Surrogate-model predictions (not simulated directly)

We ran ML-DFT-r2SCAN on tetragonal In2Ga6Te5S4 [I4_1md] and found that its electronic part of the relative permittivity at the r²SCAN level is 7.10.
We ran ML-DFT-r2SCAN on monoclinic CsAgHfTe3 [P2_1/m] and found that its electronic part of the relative permittivity at the r²SCAN level is 8.1.
When orthorhombic CsMgSbTe3 [Cmc2_1] is calculated with ML-DFT-r2SCAN, the electronic part of the relative permittivity at the r²SCAN level is 9.0.
When orthorhombic Y2ZnF8 [Fddd] is calculated with ML-r2SCAN and HSE06, the high-frequency dielectric constant ε∞ is 2.17.
When monoclinic BP6N11 [C2/m] is calculated with ML-DFT-r2SCAN, the electronic part of the relative permittivity at the r²SCAN level is 4.29.
We ran ML-r2SCAN and HSE06 on Cu4MgO5 [I4/m] and found that its high-frequency dielectric constant ε∞ is 5.39.
We ran ML-r2SCAN+U and HSE06 on monoclinic Ac2MgFeO6 [C2/m] and found that its high-frequency dielectric constant ε∞ is 5.11.
We ran ML-DFT-r2SCAN on C16H32O4 [R3] and found that its high-frequency dielectric constant ε∞ is 2.26.